Estimates for ideal, clean interfaces

hexagonal ScB2 (0001)/B2 TbMg (100)
functional: estimated r²SCAN+rVV10
ideal work of separation (W_sep): 3.99 J/m²

antiperovskite Ti3AlN (100)/spinel ZnCr2O4 (100)
functional: estimated r²SCAN+rVV10
remark: this method failed a lab check: work of separation
ideal work of separation (W_sep): 3.86 J/m²

L12 ThRh3 (110)/hexagonal WSe2 (0001)
functional: estimated r²SCAN+rVV10
remark: this method failed a lab check: work of separation
ideal work of separation (W_sep): 1.52 J/m²

cubic GaN (111)B/hexagonal BN (0001)
functional: estimated r²SCAN+rVV10
ideal work of separation (W_sep): 0.48 J/m²

Sr (111) bonded to InTaO4 (−111)
functional: estimated r²SCAN+rVV10
remark: this method failed a lab check: a work of adhesion's change between two substrates
separation work: 2.58 J/m²

CsCl-type TmTl (110)/hexagonal Ta2AlC (0001)
functional: estimated r²SCAN+rVV10
ideal work of separation (W_sep): 3.17 J/m²

Fm-3m NdTe(100) on I-42m V3S(110)
functional: estimated r²SCAN+rVV10
ideal work of separation (W_sep): 1.74 J/m²

Pm-3m ScPd3(100) on I4/mcm KN3(112)
functional: estimated r²SCAN+rVV10
remark: this method failed a lab check: work of separation
ideal work of separation (W_sep): 0.77 J/m²

trigonal MgBe2N2 (10-11)/trigonal CaCd2As2 (10-11)
functional: estimated r²SCAN+rVV10
ideal work of separation (W_sep): 0.4 J/m²

WC-type ZrTe (10-10)/antiperovskite Ti3InN (100)
functional: estimated r²SCAN+rVV10
ideal work of separation (W_sep): 1.36 J/m²

monoclinic Al2O3 (100)/tetragonal CdGeAs2 (100)
functional: estimated r²SCAN+rVV10
ideal work of separation (W_sep): 0.28 J/m²

rock-salt NdTe (100)/tetragonal MgH2 (100)
functional: estimated r²SCAN+rVV10
remark: this method failed a lab check: work of separation
ideal work of separation (W_sep): 0.78 J/m²